## amorphous Ti72Y17Pb11 oxide
ML-r2SCAN with HSE06's shift results
remark: a learned potential made the glass; this method failed a lab check
predicted optical band gap (Tauc): 3.89 eV